| crystal | symmetry | case | method | remark | result |
|---|---|---|---|---|---|
| CuNi₉Cr₂ | P4/mmm | - | ML-DFT-r2SCAN | - | α_V/3 at 300 K 11.4 10⁻⁶/K |
| Ni₂CoSi₆ | C2/c | - | ML-DFT-r2SCAN | - | shear modulus μ 86 GPa |
| Mg₈Ga₇InF₄₈ | P1̄ | - | ML-r²SCAN+U | - | formation energy per atom -2.98 eV per atom |
| β-AlGaO₃/β-AlInₓGa₁₋ₓO₃ (x = 0.5) interface (substrate: β-Al₀.₂₅Ga₁.₇₅O₃(010)) | - | - | an ML model of a dielectric-dependent hybrid+SOC | this method failed a lab check | ΔE_v (β-AlGaO₃ relative to β-AlIn₀.₅Ga₀.₅O₃) 0.02 eV |
| melt-quenched amorphous K-La (47 at.% La, balance K) | - | - | ML-DFT-r2SCAN | a learned potential made the glass | volumetric mass density 3.72 g/cm3 |
| CuInTe₂ (001)/Y₂Ge₂O₇ (001) | - | - | ML-r²SCAN+rVV10 | this method failed a lab check | work of separation 0.57 J/m2 |
| ML WSSe (S side down)/Pd (111) interface | - | - | ML-r²SCAN+rVV10 | - | unrelaxed interfacial cleavage energy 1.32 J/m2 |
| Ni₅Ga₂Cr₆Rb₆O₂₉ | P1̄ | at 300 K | ML-r²SCAN+U | - | κ_L (isotopically pure) 1.34 W m⁻¹ K⁻¹ |